Estimated by a model fitted to DFT

1. 4H-silicon carbide, vacancy–Te complex (V_{Si}–Te_{C}): ML-estimated HSE06 (remark: shallow levels aren't counted) E(−/2−) - E_VBM 2.64 eV